Values estimated by a neural network.

ML-DFT (r2SCAN) gives La2Mg4Zn2BS9 (space group P21) a Pugh's ductility index (B/G) of 2.17.

ML-DFT (r2SCAN) gives Y5Ti (space group P-62m, hexagonal) a volumetric mass density of 4.41 g/cm³.